ML estimates for materials that may not exist:

crystal  space group  system  method  average electron effective mass [m₀]
Sr2CaAsP  P2/c  -  ML-r2SCAN+rVV10  0.43
triclinic NbAsO4  P-1, no. 2  -  ML-r2SCAN meta-GGA  2.27
triclinic C15H9Br2NO3  P-1, no. 2  -  ML-r2SCAN+rVV10  7.5
Ba4La6CuBiO16  P1  -  ML-r2SCAN meta-GGA  14.2
monoclinic Sr10Cu5Mo2W3O30  P21/c, no. 14  -  ML-r2SCAN meta-GGA  2.9
triclinic CuWO5  P-1, no. 2  -  ML-r2SCAN meta-GGA  1.86
rhombohedral Cd2Cu2PtO6  R-3m, no. 166  -  ML-r2SCAN meta-GGA  2.14
Li6ZnMn3O10  P1  -  ML-r2SCAN+U  4.9
Rb2AlPuS4  P2/m  -  ML-r2SCAN+rVV10  10.1
tetragonal BaCa2Pb2Se2S3  P4bm, no. 100  -  ML-r2SCAN+rVV10  0.258
tetragonal Zn2Cd3Ag5Sb5Se20  P422, no. 89  -  ML-r2SCAN+rVV10  0.184
K3NaTh2Te6  C2/m  -  ML-r2SCAN+rVV10  0.86
monoclinic C13H17IClNO2  C2/m, no. 12  -  ML-r2SCAN+rVV10  6.2
trigonal Na2PuBr6  P-31m, no. 162  -  ML-r2SCAN+rVV10  21.7
tetragonal TiMn2Sn4O10  I41/amd, no. 141  -  ML-r2SCAN+U  0.85
monoclinic Cs3DyCl6  P21/c, no. 14  -  ML-r2SCAN+rVV10  2.43
monoclinic Ac11H28C11Se4S2O2  C2/m, no. 12  -  ML-r2SCAN+rVV10  1.47
rhombohedral Rb2K2CdBi2  R-3m, no. 166  -  ML-r2SCAN+rVV10  0.179
triclinic C22H30FeO4  P-1, no. 2  -  ML-r2SCAN+rVV10  14.1
monoclinic Cu3MnInSnO6  C2, no. 5  -  ML-r2SCAN+U  0.42
Li2PbTeO6  P312  -  ML-r2SCAN meta-GGA  0.44
orthorhombic Fr2VO(P2O7)  Pnma, no. 62  -  ML-r2SCAN+U  19.6
trigonal SnVSbO6  P3, no. 143  -  ML-r2SCAN+U  0.40
monoclinic CuMgCr2O8  C2/m, no. 12  -  ML-r2SCAN+U  9.0
monoclinic C10H18ClNO3  P21, no. 4  -  ML-r2SCAN+rVV10  7.6
RbNa2Ag3Sb2  R-3m  -  ML-r2SCAN+rVV10  0.221
H2BiF7  P31  -  ML-r2SCAN meta-GGA  1.61
orthorhombic Mn2Al4Si5S18  Cccm, no. 66  -  ML-r2SCAN+U  5.8
ScGe2SbTe6  R3  carriers: electrons  ML-HSE06 with spin-orbit coupling where it matters, over all directions  0.56
monoclinic RbK(OH)2  P21/c, no. 14  -  ML-r2SCAN meta-GGA  0.46
Zn2MnSnO6  Pbca  -  ML-r2SCAN meta-GGA  1.84
triclinic C14H16O5  P-1, no. 2  -  ML-r2SCAN+rVV10  8.1